Output of a DFT surrogate for real and hypothetical materials (not simulated directly)

[ML-r2SCAN+U+rVV10] CdVCl4 (space group No. 12), for T = 300 K: isotopically pure lattice thermal conductivity = 3.9 W/mK
[ML-r2SCAN+rVV10] Li3TlF6 (space group No. 159): ΔHf = -2.73 eV per atom